melt-quenched amorphous B2O3-Al2O3-SiO2 (molar ratio 37.4:25.2:37.4) / ML-r2SCAN+rVV10 (remark: a learned potential made the glass) / Young's modulus E: 56 GPa
a-Fe64C15P12W9 / ML-r2SCAN (remark: a learned potential made the glass; the modulus is about 15% above a fully relaxed glass's) / Young's modulus E: 164 GPa
a-Ni54Pt34W12 / ML-r2SCAN (remark: a learned potential made the glass; the modulus is about 15% above a fully relaxed glass's) / Young's modulus E: 134 GPa
melt-quenched amorphous Te59Se38Ge3 / ML-r2SCAN+rVV10 (remark: a learned potential made the glass) / Young's modulus E: 17 GPa
amorphous Fe55Si30B15 / ML-r2SCAN (remark: a learned potential made the glass; the modulus is about 15% above a fully relaxed glass's) / Young's modulus E: 183 GPa
melt-quenched amorphous ZrO2-MgO-P2O5 (molar ratio 52.7:39.8:7.5) / ML-r2SCAN+rVV10 (remark: a learned potential made the glass) / Young's modulus E: 119 GPa
amorphous Hf79Al13La8 oxide / ML-r2SCAN+rVV10 (remark: a learned potential made the glass) / Young's modulus E: 143 GPa
a-Cu59Zn41 / ML-r2SCAN (remark: a learned potential made the glass; the modulus is about 15% above a fully relaxed glass's) / Young's modulus E: 86 GPa